## BaGa2GeN4 (space group I-42m), V_Ge
ML-HSE06 results
remark: further charges may be stable
(0/-1) charge transition level above the VBM: 2.02 eV